Machine-learning estimates for known or invented materials.

ML-r2SCAN+U+rVV10 and HSE06 gives monoclinic KFeAlF6 in C2/c, no. 15 a clamped-ion dielectric permittivity ε(∞) of 1.94.
ML-r2SCAN predicts that Rb2BaW2O8 in R-3m has an enthalpy of formation of -2.60 eV/atom.
ML-r2SCAN+rVV10 gives the LiYF4 (101) (scheelite structure)–Ag (111) interface (remark: this method failed a lab check) an interfacial cleavage energy of 0.38 J/m².
ML-HSE06+D3 predicts that orthorhombic (CH3CoH3)2ZnBr4 in Cmce, no. 64 has an enthalpy of formation of -0.36 eV/atom.
ML-r2SCAN gives the (01-12) face of rhombohedral MnFe3Si4 in R3, no. 146 a γ_surf of 1.98 J/m².
ML-r2SCAN+rVV10 predicts that monoclinic CsTh2Sb3 in P2_1/m, no. 11 has an average electron effective mass of 0.54 m_e.
ML-r2SCAN predicts that largely disordered Au3Rh in contact with a-Al2O3, interfacial oxygen 7 nm⁻² (remark: a learned potential made the glass; this method failed a lab check) has a Φ_m,eff of 6.49 eV.
ML-r2SCAN gives tetragonal Zr4Al2V2FeTc3 in P4/mmm, no. 123 an intraband plasma frequency of 2.82 eV.
ML-r2SCAN+rVV10 with HSE06 band edges predicts that Pnma CaMnO3(010) on P-3m1 BaMg2P2(0001), fit 2 has a ΔE_v (CaMnO3 relative to BaMg2P2) of -1.66 eV.
ML-r2SCAN gives tetragonal Ca4SbPO in I4mm, no. 107 (remark: without LO-TO splitting) a highest Γ-point phonon frequency of 395 cm⁻¹.
ML-r2SCAN predicts that the (031) face of orthorhombic InSiRhO5 in C222_1, no. 20 has a γ_surf of 1.45 J/m².
ML-r2SCAN predicts that orthorhombic NiCuGa6 in Cmmm, no. 65 has an enthalpy of formation of -0.10 eV/atom.